## TiGe₁₅Te₁₆ (space group Im3̄m, #229)
ML-r2SCAN+rVV10 results
cohesive energy Ec: 3.35 eV atom⁻¹

## Ba₂PdSbO₆ (space group Fm3̄m, #225)
ML-DFT (r2SCAN) results
cohesive energy Ec: 4.79 eV atom⁻¹

## AgBiTeO₂F₆ (space group P2₁/c, #14)
ML-DFT (r2SCAN) results
cohesive energy Ec: 3.49 eV atom⁻¹

## La4PdGa12 (space group Im-3m)
ML-DFT (r2SCAN) results
cohesive energy Ec: 3.79 eV atom⁻¹

## ZrNbB₃ (space group Cmcm, #63)
ML-DFT (r2SCAN) results
cohesive energy Ec: 7.11 eV atom⁻¹

## CH₄AgClN₂S (space group Pbca, #61)
ML-r2SCAN+rVV10 results
cohesive energy Ec: 3.77 eV atom⁻¹

## Ba₈Ca₂₁Ni₇Ag (space group P3̄m1, #164)
ML-r2SCAN+rVV10 results
cohesive energy Ec: 2.76 eV atom⁻¹

## Ca₂Ga₂SbAsO₁₀ (space group P2/m, #10)
ML-r2SCAN+rVV10 results
cohesive energy Ec: 5.07 eV atom⁻¹

## ScGa₃CoPd₁₁ (space group Amm2, #38)
ML-DFT (r2SCAN) results
cohesive energy Ec: 4.42 eV atom⁻¹

## AlVFe₂Re (space group P4/m, #83)
ML-DFT (r2SCAN) results
cohesive energy Ec: 5.15 eV atom⁻¹

## KCoN₃ (space group Cmcm, #63)
ML-DFT (r2SCAN) results
cohesive energy Ec: 4.08 eV atom⁻¹

## Ca₈As₅I (space group P3₂21, #154)
ML-r2SCAN+rVV10 results
cohesive energy Ec: 3.93 eV atom⁻¹

## Li₂TeSnO₄ (space group Pc, #7)
ML-DFT (r2SCAN) results
cohesive energy Ec: 4.15 eV atom⁻¹

## Zr₂Be₂Cu₉Ag₃ (space group P4̄m2, #115)
ML-DFT (r2SCAN) results
cohesive energy Ec: 3.97 eV atom⁻¹

## ScZnO₂Cl (space group P2₁/m, #11)
ML-DFT (r2SCAN) results
cohesive energy Ec: 5.08 eV atom⁻¹

## ordered Ti₂.₅Hf₀.₅Sn (space group I4/mmm, #139)
ML-DFT (r2SCAN) results
cohesive energy Ec: 4.83 eV atom⁻¹

## GdCu₂ (space group P6/mmm, #191)
ML-DFT (r2SCAN) results
cohesive energy Ec: 4.17 eV atom⁻¹

## Ta₂WB₆ (space group P6/mmm, #191)
ML-DFT (r2SCAN) results
cohesive energy Ec: 7.22 eV atom⁻¹

## ordered Rb₁.₅Na₀.₅SrPb (space group Pm, #6)
ML-DFT (r2SCAN) results
cohesive energy Ec: 1.89 eV atom⁻¹

## Ca₄BrN₂ (space group Cmcm, #63)
ML-DFT (r2SCAN) results
cohesive energy Ec: 3.94 eV atom⁻¹

## Au5Pb3 (space group I4/mcm)
ML-DFT (r2SCAN) results
cohesive energy Ec: 3.19 eV atom⁻¹

## Ta₁₂AlV₃In₄ (space group Cm, #8)
ML-DFT (r2SCAN) results
cohesive energy Ec: 6.17 eV atom⁻¹

## Ca2InAg4Au3 (space group P-4m2)
ML-DFT (r2SCAN) results
cohesive energy Ec: 3.16 eV atom⁻¹

## Sr₂PbSe₄ (space group P2₁/c, #14)
ML-r2SCAN+rVV10 results
cohesive energy Ec: 3.97 eV atom⁻¹

## Li₃(H₂SO₄)(HSO₄)₃ (space group P1, #1)
ML-DFT (r2SCAN) results
cohesive energy Ec: 4.20 eV atom⁻¹

## Hg₇Se₁₀ (space group R32, #155)
ML-r2SCAN+rVV10 results
cohesive energy Ec: 2.08 eV atom⁻¹

## Na₄SnP₆O₁₈ (space group P1, #1)
ML-r2SCAN+rVV10 results
cohesive energy Ec: 5.10 eV atom⁻¹

## Ca3AuSn3 (space group C2/m)
ML-DFT (r2SCAN) results
cohesive energy Ec: 3.55 eV atom⁻¹

## HfLa₄Y₄ (space group P1̄, #2)
ML-DFT (r2SCAN) results
cohesive energy Ec: 4.22 eV atom⁻¹

## LaCo₆P₄ (space group P6̄m2, #187)
ML-DFT (r2SCAN) results
cohesive energy Ec: 4.77 eV atom⁻¹

## LaSc₄WN₇ (space group F4̄3m, #216)
ML-DFT (r2SCAN) results
cohesive energy Ec: 6.38 eV atom⁻¹

## NaTlMgF₆ (space group P3̄1c, #163)
ML-DFT (r2SCAN) results
cohesive energy Ec: 3.95 eV atom⁻¹